{"formula": "non-crystalline GeON (36.3 at.% Ge, 45.9 at.% O and 17.8 at.% N)", "xc": "ML-r²SCAN", "remark": "a learned potential made the glass", "E_form [eV/atom]": -1.60}
{"formula": "non-crystalline Te-Sb-Ge (39 at.% Sb and 11 at.% Ge, balance Te)", "xc": "ML-r2SCAN+D3", "remark": "a learned potential made the glass", "E_form [eV/atom]": 0.03}
{"formula": "amorphous Ge72Sc28 oxynitride with 37% N", "xc": "ML-r²SCAN", "remark": "a learned potential made the glass", "E_form [eV/atom]": -1.84}
{"formula": "amorphous La31Al29Ga22Ta18 oxide", "xc": "ML-r²SCAN", "remark": "a learned potential made the glass", "E_form [eV/atom]": -3.13}
{"formula": "amorphous Si62Al33Y5 oxynitride with 21% N", "xc": "ML-r²SCAN", "remark": "a learned potential made the glass", "E_form [eV/atom]": -2.56}
{"formula": "amorphous Ti60Sb40 oxynitride with 36% N", "xc": "ML-r²SCAN", "remark": "a learned potential made the glass", "E_form [eV/atom]": -1.72}
{"formula": "non-crystalline Te-Se-Ba (39 at.% Se and 21 at.% Ba, balance Te)", "xc": "ML-r2SCAN+D3", "remark": "a learned potential made the glass", "E_form [eV/atom]": -0.53}
{"formula": "non-crystalline Te-Sb-Ge-Ga-Se (15 at.% Sb, 11 at.% Ge, 8 at.% Ga and 7 at.% Se, balance Te)", "xc": "ML-r2SCAN+D3", "remark": "a learned potential made the glass", "E_form [eV/atom]": -0.06}
{"formula": "non-crystalline Ge-Se-S-Ga (30 at.% Se, 12 at.% S and 6 at.% Ga, balance Ge)", "xc": "ML-r2SCAN+D3", "remark": "a learned potential made the glass", "E_form [eV/atom]": -0.12}
{"formula": "non-crystalline Si-Se-Ge (42 at.% Se and 6 at.% Ge, balance Si)", "xc": "ML-r2SCAN+D3", "remark": "a learned potential made the glass", "E_form [eV/atom]": -0.24}
{"formula": "non-crystalline silicon aluminum tantalum oxide (Al/(Si+Al+Ta) = 0.21, Ta/(Si+Al+Ta) = 0.1)", "xc": "ML-r²SCAN", "remark": "a learned potential made the glass", "E_form [eV/atom]": -2.94}
{"formula": "amorphous Ge17As17Si12Se54", "xc": "ML-r2SCAN+D3", "remark": "a learned potential made the glass", "E_form [eV/atom]": -0.18}
{"formula": "non-crystalline Sb-As (14 at.% As, balance Sb)", "xc": "ML-r2SCAN+D3", "remark": "a learned potential made the glass", "E_form [eV/atom]": -0.01}
{"formula": "amorphous As13Ga12S66Te9", "xc": "ML-r2SCAN+D3", "remark": "a learned potential made the glass", "E_form [eV/atom]": -0.16}
{"formula": "non-crystalline Se-Si-Sb-Ga (12 at.% Si, 10 at.% Sb and 8 at.% Ga, balance Se)", "xc": "ML-r2SCAN+D3", "remark": "a learned potential made the glass", "E_form [eV/atom]": -0.29}
{"formula": "non-crystalline silicon strontium scandium oxide (Sr/(Si+Sr+Sc) = 0.28, Sc/(Si+Sr+Sc) = 0.27)", "xc": "ML-r²SCAN", "remark": "a learned potential made the glass", "E_form [eV/atom]": -3.28}